Output of a DFT surrogate for possibly hypothetical materials (not simulated directly):

Compound & Symmetry & System & Functional & Remark & Result \\
\hline
Sr$_{3}$Ho$_{2}$Al$_{2}$In$_{6}$S$_{18}$ & C2/c, #15 & sulfur vacancy & ML-HSE06 & further charges may be stable; 4f levels left out & trap level E$_{t}$ − E$_{v}$ (+/0) 1.63 eV \\
amorphous germanium-arsenic-tellurium-sulfur (33 at.% Ge, 29 at.% As, 24 at.% Te and 14 at.% S) & - & - & ML-r2SCAN+rVV10 & a learned potential made the glass & E 29.6 GPa \\
Pd$_{2}$PtSb$_{4}$ & C2/m, #12 & - & ML-r²SCAN & - & ħω_p 4.99 eV \\
Ba2Al5V3O15 & P4/mmm & (001) surface & ML-r²SCAN & - & r²SCAN ΔE$_{ads}$(H) -0.27 eV \\
SrMg$_{6}$Te$_{3}$Pb$_{4}$Se$_{8}$ & P4/mmm, #123 & temperature: 300 & ML-r2SCAN+rVV10 & - & average lattice thermal conductivity κ$_{L}$ at 300 K without isotope scattering (Boltzmann transport equation, r2SCAN) 1.49 W/(m·K) \\
SrCo$_{2}$SiO$_{3}$N$_{2}$(011) & P2$_{1}$2$_{1}$2$_{1}$, #19 & - & ML-r²SCAN & - & surface energy 1.17 J/m² \\
RbK3Cu12Se8 & R-3m & (11-20)-oriented surface, from the bulk band edges & ML-r2SCAN+rVV10 & - & ionization energy 4.14 eV \\
amorphous germanium-antimony-selenium (9 at.% Ge, 28 at.% Sb and 63 at.% Se) & - & - & ML-r2SCAN with HSE06's shift & a learned potential made the glass; this method failed a lab check & predicted E$_{g}$ (Tauc) 1.55 eV \\
chalcopyrite CuInTe$_{2}$(110)/tetragonal BaHfN$_{2}$(001) heterojunction, coincidence cell 2 & - & - & ML-r2SCAN+rVV10 with HSE06 band edges & - & hole barrier from the film into the substrate -0.21 eV \\
monolayer WSSe (Se side down) on PdTe2 & - & - & ML-r2SCAN+rVV10 & - & unrelaxed work of separation W$_{sep}$ 0.29 J/m² \\
Br$_{4}$O$_{6}$(310) & I-43m, #217 & - & ML-r2SCAN+rVV10 & - & ionization energy 6.94 eV \\
V on β-Ga2O3(001) & - & - & ML-r²SCAN & - & interfacial energy -1.86 J/m² \\
Rb$_{4}$MnGa$_{3}$C$_{6}$N$_{2}$ & P2$_{1}$/m, #11 & - & ML-PBEsol & - & shear modulus of elasticity 17.3 GPa \\
layered perovskite Rb$_{2}$La$_{2}$Ti$_{3}$O$_{10}$ & - & - & ML-r²SCAN & - & valence-band hole effective mass 3.8 mₑ \\
ordered ZnTe$_{0.75}$S$_{0.25}$ & Pmc2$_{1}$, #26 & - & ML-r²SCAN & - & valence-band hole effective mass 0.54 mₑ \\
gold(10-14) & P6$_{3}$/mmc, #194 & - & ML-r2SCAN+rVV10 & - & surface energy 1.22 J/m² \\
La0.5Bi0.5Sc0.5Y0.5O3/SrSnO3 on YScO3(001) & - & - & an ML model of a dielectric-dependent hybrid+SOC & this method failed a lab check & electron barrier from the first layer into the second layer -0.99 eV \\
Rh$_{2}$P/CdZnTe$_{2}$(110) interface & - & - & ML-r²SCAN & - & interfacial energy 1.04 J/m² \\
V3Ir on SiGe(001) & - & - & ML-r2SCAN with HSE06 band edges & this method failed a lab check & Φ$_{Bn}$ 0.68 eV \\
amorphous Si42Sb23Se25Te10 & - & - & ML-r²SCAN & a learned potential made the glass & low-frequency dielectric constant 14.9 \\
Ca2YN2 & P-3m1 & (01-14) surface & ML-r2SCAN+rVV10 & - & E$_{vac}$ − E$_{F}$ 2.57 eV \\
lutetium(III) chloride(0001) & R-3c, #167 & - & ML-r²SCAN & - & surface energy 0.12 J/m² \\
a-ZrO$_{2}$ with a crystalline HfRu overlayer & - & - & ML-r²SCAN & a learned potential made the glass & unrelaxed work of separation 4.07 J/m² \\
CuAu(101) coating on TiAl-ended Ti$_{3}$AlC(111) & - & - & ML-r2SCAN+rVV10 & this method failed a lab check & work of separation 3.85 J/m² \\